Surrogate-model predictions for possibly hypothetical materials (not first-principles results)

* YSi(010)/IrSb$_3$(110): ML-r²SCAN+rVV10 shortest nearest-neighbor distance across the interface 2.5 angstrom
* Ni-Pt-Au compound Ni$_2$Pt$_6$Au (C2/m): ML-DFT (r2SCAN) ε$_2$^inter(5 eV) 5.3
* La-Au-Pt compound LaAu$_3$Pt$_2$ (P6/mmm): ML-DFT (r2SCAN) Pugh's ductility index (B/G) 3.1
* R-3m LiCoO2(0001)/P4_2/mnm IrO2(110) interface: ML-r²SCAN+rVV10 shortest nearest-neighbor distance across the interface 1.9 angstrom
* technetium cobalt oxide (TcCo$_{11}$O$_{16}$) (P2/m): ML-r²SCAN+U glass limit of κ$_{lat}$ 1.8 W/m-K
* sodium magnesium aluminum fluoride (NaMgAlF$_6$) (P321), at 300 K: ML-DFT (r2SCAN) % of heat-carrying phonon scattering from 4ph processes 8
* Tl$_6$Ga$_6$Se$_9$S$_4$ (R3m): ML-r²SCAN+rVV10 and r²SCAN binding energy of the electron polaron 34 meV
* Ag$_9$H$_5$ClN$_2$OS (P-1): ML-DFT (r2SCAN) band gap E$_g$ neglecting spin-orbit coupling (r2SCAN) 0.6 eV
* RbGaUO$_2$(PO$_4$)$_2$ (P-1): ML-DFT (r2SCAN) average sound speed v$_{avg}$ 2.2 km/s
* CuGaS$_2$(110)/Te(10-10): ML-r²SCAN+rVV10 shortest nearest-neighbor distance across the interface 2.6 angstrom
* Cs$_3$KSb$_2$O$_5$ (Cm), point defect $\mathrm{Cs_{i}}$, in the growth that favours it most: ML-r²SCAN with HSE06 band edges (remark: further charges may be stable) formation energy at the VBM for charge state 0 2.6 eV
* LiCoPdO4 (Imma): ML-r²SCAN+U C66 55 GPa
* Sm-Cu-Co compound SmCuCo (P6$_3$/mmc): ML-DFT (r2SCAN) unscreened Drude plasma energy 2.7 eV
* Ba2NiRhZn (Imm2): ML-DFT (r2SCAN) total solar absorptance of an opaque surface 47 %
* Cu$_3$Ni(OH)$_6$I$_2$ (P-3m1): ML-r²SCAN+U+rVV10 Weiss constant θ -17 K
* film of BeF$_2$(10-10) on BaSnO$_3$(110): ML-r²SCAN+rVV10 with HSE06 band edges CBM of BeF$_2$ relative to BaSnO$_3$ 4.9 eV
* Mn$_3$SiSe$_5$ (Pmn2$_1$): ML-r²SCAN+rVV10 shifted to the HSE06 gap maximum theoretical PV efficiency for a 0.5-micrometer-thick absorber (direct absorption only) 10 %
* Y-Sc-Sn-Bi compound YScSn$_4$Bi$_2$ (R-3m): ML-DFT (r2SCAN) ⟨ε$_2$^inter⟩ (800–2500 nm) 57
* SrGa$_4$FeRh$_8$Au$_2$ (Fmmm): ML-DFT (r2SCAN) R at λ = 450 nm 55 %
* Al2Au6S9O3 (C2/m), at 300 K: ML-DFT (r2SCAN) % of heat-carrying phonon scattering from 4ph processes 17
* hafnium titanium nitride (HfTi$_2$N$_3$) (Fddd): ML-DFT (r2SCAN) total magnetic moment per atom 0.00 μ_B/atom
* Sr$_5$Ga$_2$Ge$_3$Sn (I4$_1$/a): ML-DFT (r2SCAN) R at λ = 450 nm 46 %
* SbO(SO4) (P-1): ML-DFT (r2SCAN) total integrated IR intensity 7816 km/mol
* Ra6Hf4ZrNi2P2O20 (P-3m1): ML-r²SCAN+U effective hole mass parallel to the ab plane 2.0 m_0